Rough figures, taken from calculations and perturbed at random

| compound | symmetry | case | functional | migration barrier (along [0 0 1]) [eV] |
|---|---|---|---|---|
| SnO2 | P42/mnm | Au interstitial [+1], rutile | approximate r2SCAN | 0.21 |